Machine-learning estimates, not calculations

ML-estimated r2SCAN+rVV10 run on I41/amd YSi2(001) on I4/mmm Mn3Ga(001) finished: W_sep = 3.8 J/m2
ML-estimated r2SCAN+rVV10 run on Fddd SrN6(011) on F-43m LiZnN(110) finished: W_sep = 0.6 J/m2